According to ML-r²SCAN, La2Co12P7 in Pm has a ΔH_f of -0.66 eV per atom. At the ML-r²SCAN level, MgPr2Ni2 in #65 shows a ΔH_f of -0.23 eV per atom. According to ML-r²SCAN, RbBaSiNbO6 in #216 has a ΔH_f of -2.78 eV per atom. At the ML-r²SCAN level, HfZr2TiSn6Se2 in #174 shows a ΔH_f of -0.57 eV per atom.